Estimates, from a fitted model

For each compound: ML-estimated ε_∞; ML-estimated room-temperature thermal conductivity [W/(m K)]; ML-estimated linear thermal expansion coefficient [ppm/K]
K3YbP5Fe3O20 = 3.02 3.38 9.9
MnBi0.1Sb1.9Te4 = 30.2 1.14 15.9
O13S5Tm2 = 2.96 1.91 20.3
terbium calcium holmium oxide (TbCa4Ho3O10) = 3.68 1.54 10.1
Bi0.2Y0.8PO4 = 3.23 2.52 7.2
Dy4Ti(SeS)4 = 9.0 0.88 12.9
InFe2F9 = 2.36 3.60 18.4
platinum bromide (PtBr2) = 5.9 3.78 24.2